# Surrogate-model predictions for materials that may not exist (not first-principles results)

ML-r²SCAN+rVV10 run on amorphous Te7Si68Ag25 (remark: a learned potential made the glass) finished: Young's modulus E = 78 GPa
ML-r²SCAN+rVV10 run on a-HfO2–TiO2–Lu2O3–Bi2O3 (54 mol% HfO2, 31 mol% TiO2, 8 mol% Lu2O3, 6.9 mol% Bi2O3) (remark: a learned potential made the glass) finished: energy of formation ΔEf = -3.4 eV/atom
ML-DFT-r2SCAN run on monoclinic MoN3Sm (C2/c) (remark: without LO-TO splitting) finished: ω_max(Γ) = 988 cm^-1
ML-r²SCAN with HSE06 band edges run on BaSr3O4 (Cmmm), V on Sr's site (remark: further charges may be stable) finished: (+1/0) thermodynamic transition level above the valence band edge = 3.3 eV
ML-DFT-r2SCAN run on monoclinic C2Ge8Nb17Ti (P21) finished: estimated band gap = 0.0 eV
ML-DFT-r2SCAN run on interface between Ag3Zn and amorphous alumina (remark: a learned potential made the glass; this method failed a lab check) finished: metal gate effective work function = 4.0 eV
ML-DFT-r2SCAN run on tetragonal Ba2CaF2O2 (213) surface (I4/mmm) finished: ionization potential = 3.3 eV
ML-r²SCAN+rVV10 run on a-Ge8Se34S58 (at.%) (remark: a learned potential made the glass) finished: energy of formation ΔEf = 0.0 eV/atom
ML-DFT-r2SCAN run on orthorhombic O5Zn3Zr (Cmcm) finished: hole effective mass = 1.7 mₑ
ML-DFT-r2SCAN run on tetragonal As2B2IrPtY2 (P-4m2) finished: modulus of elasticity in shear = 56 GPa
ML-r²SCAN+U run on triclinic CaCu2O12Si4 (P1) finished: hole effective mass = 7 mₑ
ML-r²SCAN+rVV10 with HSE06 band edges run on chromium(110) on top of cubic perovskite-structured potassium tantalate (110) finished: n-type Schottky barrier height = -0.3 eV
ML-r²SCAN+rVV10 run on cubic SrTl(110)/hexagonal tungsten carbide (10-10) interface (remark: this method failed a lab check) finished: work of separation = 2.2 J m⁻²
ML-DFT-r2SCAN run on interface between Sb3Au and amorphous zirconia (remark: a learned potential made the glass; this method failed a lab check) finished: metal gate effective work function = 4.6 eV
ML-DFT-r2SCAN run on cubic GaMg6NaO8 (110) surface (Fm-3m) finished: surface energy = 1.9 J m⁻²
ML-DFT-HSE06 run on monoclinic Ca2O6PtSn (P21/c), Sb(Sn) (remark: further charges may be stable) finished: (+1/0) thermodynamic transition level above the valence band edge = 2.3 eV